Estimates, from a fitted model

For each compound: ML-estimated lattice parameter c [Å]; ML-estimated Young's modulus E [GPa]; ML-estimated bulk modulus [GPa]; ML-estimated shear modulus [GPa]
ordered Hf0.5Ti0.5In2 [P6/mmm, #191]: 7.03, 120, 90, 46.4
Mg4In2S5Te2 [P4/mbm, #127]: 10.17, 47.4, 41, 18.1
CoErAsO [P4/nmm, #129]: 8.78, 136, 110, 54
Au2Rh [P4/mmm, #123]: 5.70, 133, 190, 48.4
CaTm0.7Y0.3AlO4 [I4/mmm]: 13.78, 232, 160, 96
BaFe1.92Co0.08Al9 [P6/mmm, #191]: 3.757, 121, 76, 47.8
SrCu2SnSe4 (copper strontium tin selenide) [I-42m, #121]: 11.88, 51, 43, 19.9
BiSm2 [I4/mmm, #139]: 12.67, 74, 56, 29.2
FeO0.65F0.35SbSe2 [P4/nmm, #129]: 10.41, 47.8, 39, 18.4
KAlS2 [R-3m]: 11.08, 30.4, 25, 11.7
Mn0.7Fe0.3Pt [P4/mmm]: 4.317, 234, 180, 94
PtK2N2 [P-3m1, #164]: 7.05, 53, 39, 20.7
IrLa2Al2Ba5ClO13 [P63/mmc, #194]: 15.18, 113, 100, 42.8
Yb0.006Mg0.194Cu0.6Sn0.2 [P63/mmc, #194]: 7.98, 116, 90, 43.4
Li3NaCr2O8 [P-3m1]: 7.91, 58, 45, 23.1
SnTl2BaSe4 [I-42m, #121]: 7.16, 32.6, 24, 13.1
W2Tl3Br9 [P63/m, #176]: 9.65, 19.1, 16, 7.5
RhHoBa3O6 [R-3c, #167]: 11.73, 136, 110, 52
Bi7Ca2 [P63/mmc, #194]: 8.53, 34.7, 42, 12.4
LaSr2As2 [I4/mmm, #139]: 13.27, 70, 48, 27.7
V2MgNa2O7 [P-421m, #113]: 5.68, 60, 49, 23.4
Se6RhCl3 [R-3c, #167]: 12.42, 29.5, 21, 11.5
Mg3O [P63cm, #185]: 7.54, 81, 64, 31.6
ReNbErO6 [P-31c, #163]: 7.60, 193, 160, 74